Crystal & Symmetry & Theory & Predicted band-gap energy [eV] \\
\hline
Pb₅Zn₆SnO₁₈ (lead zinc tin oxide) & C2/m, No. 12 & ML-HSE & 1.46 \\